Estimates for ideal, clean interfaces

| crystal | theory | remark | work of separation [J/m²] |
|---|---|---|---|
| antifluorite Rh<sub>2</sub>P (110)/trigonal Sc<sub>2</sub>C (0001) stack | ML-r²SCAN+rVV10 | - | 3.66 |
| bct In (101)/tetragonal BaAl<sub>2</sub>Te<sub>4</sub> (100) stack | ML-r²SCAN+rVV10 | this method failed a lab check: work of separation | 0.26 |